Machine-learning estimates for known or invented materials

Formula & Method & Remark & Result \\
\hline
junction between SiGe (Ge content 25%) and SiGe (Ge content 68.75%), coherently strained to (001)-oriented Si & ML-HSE06 + SOC & this method failed a lab check & conduction band lineup (Si$_{0.3125}$Ge$_{0.6875}$ measured from Si$_{0.75}$Ge$_{0.25}$) 0.2 eV \\
1L PtSe$_{2}$ in contact with Au(100) & ML-r2SCAN+rVV10 with HSE06 band edges & this method failed a lab check & electron injection barrier 0.9 eV \\